Estimates, from a fitted model

Columns: ML-estimated volume per atom V₀ [Å³/atom]; ML-estimated highest Γ-point phonon frequency [wavenumbers]
AgLa(TiO3)2, 12.0 835
TlCrCuF6, 14.2 627
AgH4C4BrN2O3, 12.3 3235
GdH2BrO2 (P21/m), 13.1 2225
Cu12Se6AgH24I3, 13.5 1967
SmAu4Cd1.88Mg0.12, 19.7 187
BaFeH8C4O4, 10.3 2954
Li9Cu2SbS3C2N2, 14.0 1183